These calculated values have been blurred a little, so none is exact

Calculations on gallium-site manganese next to gallium-site carbon (Mn(Ga)–C(Ga)) in GaN (gallium nitride) with approximate HSE06 yield a transition level below conduction band (+1/0) of 1.81 eV. Calculations on a vacancy of O next to a vacancy of Sc in cubic Sc2O3 in Ia-3 with approximate HSE06 yield a binding energy (positive if they attract) (v_O(+1) + v_Sc(-3) → v_O–v_Sc(-2)) of 1.18 eV. Calculations on indium-site magnesium next to indium-site hafnium (Mg(In)–Hf(In)) in bixbyite indium oxide in Ia-3 with approximate HSE06 yield a binding energy (positive if they attract) (Hf_In(+1) + Mg_In(-1) → Hf_In–Mg_In(0)) of 0.32 eV. Calculations on oxygen-site fluorine next to oxygen-site fluorine (F(O)–F(O)) in sinoite (disilicon dinitride oxide) with approximate HSE06 yield a transition level below conduction band (+2/0) of 3.25 eV. With approximate r2SCAN, we obtain for Sn migration by the interstitial mechanism in AlAs in F-43m (zinc-blende, charge 0) a migration barrier (in all three dimensions) of 0.88 eV. Calculations on a substitutional bismuth impurity next to a substitutional bismuth impurity (Bi(Ge)–Bi(Ge)) in Ge (germanium) with approximate HSE06 yield a binding energy (positive if they attract) (Bi_Ge(+1) + Bi_Ge(+1) → Bi_Ge–Bi_Ge(+2)) of -0.5 eV. With approximate HSE06, we obtain for Sc on Hf's site next to W on Hf's site in HfZrO4 in Pc (an ordered alloy) (remark: some electrons of Sc_Hf–W_Hf(-4) may be the host's own; some electrons of W_Hf(-3) may be the host's own) a binding energy (positive if they attract) (Sc_Hf(-1) + W_Hf(-3) → Sc_Hf–W_Hf(-4)) of -0.03 eV. Calculations on bromine diffusing interstitially in 4H-silicon carbide (q = -1) with approximate HSE06 yield a migration barrier (within the (0 0 1) plane) of 0.95 eV. Calculations on palladium diffusing interstitially in InP (indium phosphide) (q = 0) with approximate HSE06 yield a migration barrier (in all three dimensions) of 0.79 eV. Calculations on a hydrogen interstitial next to aluminum-site gallium (H(i)–Ga(Al)) in AlN (aluminum nitride) with approximate HSE06 yield a binding energy (positive if they attract) (Fermi level at the valence band's top) of 0.02 eV. With approximate r2SCAN, we obtain for vanadium diffusing interstitially in polar orthorhombic hafnium oxide (q = +5) a migration barrier (along [0 0 1]) of 2.24 eV. With approximate HSE06, we obtain for a hydrogen interstitial next to zirconium-site aluminum (H(i)–Al(Zr)) in monoclinic zirconia in P21/c (remark: the host may rearrange around Al_Zr–H_i(+2); the host may rearrange around Al_Zr(+1)) a binding energy (positive if they attract) (Al_Zr(+1) + H_i(+1) → Al_Zr–H_i(+2)) of 0 eV.